* orthorhombic CaWMo14 (space group Cmmm): ML-r²SCAN ε″(633 nm) 31.4